Machine-learning estimates, not calculations

At the ML-estimated r²SCAN+rVV10 level, a Cu3Au (111) coating on SnO2 (100) (remark: this method failed a lab check: a work of adhesion's change between two substrates) shows a work of separation W_sep of 1.3 J m-2.
At the ML-estimated r²SCAN+rVV10 level, an orthorhombic BaI2 (100)/tetragonal ZnAl2Se4 (100) stack shows a work of separation W_sep of 0.7 J m-2.
According to ML-estimated r²SCAN+rVV10, a cubic NiMnSb (110)/orthorhombic Sr2SnS4 (100) stack (remark: this method failed a lab check: work of separation) has a work of separation W_sep of 1 J m-2.
According to ML-estimated r²SCAN+rVV10, a Pb (001) coating on SrVO3 (110) (remark: this method has passed no lab check, and failed one on pairs that react) has a work of separation W_sep of 0.5 J m-2.